Estimates for ideal, clean interfaces

{"formula": "Ho (0001) [P63/mmc] on Pt2Si (100) [I4/mmm]", "xc": "estimated r²SCAN+rVV10", "work of separation [J/m²]": 4.08}
{"formula": "RuAl (111) [Pm-3m] on PtS (100) [P42/mmc]", "xc": "estimated r²SCAN+rVV10", "remark": "this method failed a lab check: work of separation", "work of separation [J/m²]": 3.01}
{"formula": "Pnma TiB(101) on R-3m Sr2NBr(0001)", "xc": "estimated r²SCAN+rVV10", "remark": "this method failed a lab check: work of separation", "work of separation [J/m²]": 0.94}
{"formula": "SrPd2 (110) [Fd-3m] on Cu15Si4 (110) [I-43d]", "xc": "estimated r²SCAN+rVV10", "work of separation [J/m²]": 2.95}